Surrogate-model predictions

tetragonal Ti5Te4(110) on a tetragonal RbAgO(110) substrate by ML-estimated r²SCAN+rVV10 (remark: this method failed a lab check: work of separation) => ideal work of separation 0.32 J/m²
Pm-3m HfRu(110) on Pm-3m ScPt(110) by ML-estimated r²SCAN+rVV10 => ideal work of separation 4.19 J/m²
hexagonal WC(10-11) on a trigonal Ti3O(10-11) substrate by ML-estimated r²SCAN+rVV10 => ideal work of separation 4.68 J/m²
P63/mmc TlInS2(0001) on P63mc MgTe(10-10) by ML-estimated r²SCAN+rVV10 => ideal work of separation 0.24 J/m²
Ni(111) on BaO(110) (rock salt structure) by ML-estimated r²SCAN+rVV10 (remark: this method failed a lab check: a work of adhesion's change between two substrates) => ideal work of separation 1.28 J/m²
rhombohedral Sb2TeSe2(0001) on a tetragonal LuVO4(100) substrate by ML-estimated r²SCAN+rVV10 => ideal work of separation 0.32 J/m²
cubic BaSnO3(100) on an orthorhombic GeF2(011) substrate by ML-estimated r²SCAN+rVV10 => ideal work of separation 1.15 J/m²
Ba(110) on HfGeO4(112) (scheelite type) by ML-estimated r²SCAN+rVV10 (remark: this method failed a lab check: a work of adhesion's change between two substrates) => ideal work of separation 2.39 J/m²
P63/mmc WSe2(0001) on Fm-3m PbF2(111) by ML-estimated r²SCAN+rVV10 => ideal work of separation 0.29 J/m²
hexagonal Zr5Al3C(10-10) on a tetragonal AgAlSe2(110) substrate by ML-estimated r²SCAN+rVV10 (remark: this method failed a lab check: work of separation) => ideal work of separation 1.81 J/m²
P63/mmc Cr2AlC(10-10) on Fm-3m InTe(100) by ML-estimated r²SCAN+rVV10 => ideal work of separation 1.15 J/m²
orthorhombic SrRuO3(100) on an orthorhombic Pd2B(010) substrate by ML-estimated r²SCAN+rVV10 => ideal work of separation 2.27 J/m²